Machine-learning estimates, not calculations

{"compound": "α-alumina", "space_group": "R-3c", "system": "vacancy-lithium pair (V_O–Li_i)", "method": "ML-predicted HSE06", "remark": "shallow levels aren't counted", "Ec − ε(-3/-1) [eV]": 0.02}
{"compound": "c-boron nitride", "system": "yttrium-oxygen pair (Y_B–O_i)", "method": "surrogate HSE06", "remark": "shallow levels aren't counted", "Ec − ε(-2/0) [eV]": 1.72}
{"compound": "zinc-blende GaAs", "space_group": "F-43m", "system": "Ga on As's site next to Li on Ga's site", "method": "estimated HSE06", "remark": "shallow levels aren't counted", "Ec − ε(-1/0) [eV]": 0.81}
{"compound": "gallium nitride", "system": "carbon-gallium pair (C_Ga–Ga_i)", "method": "surrogate HSE06", "remark": "shallow levels aren't counted", "Ec − ε(0/+1) [eV]": 0.32}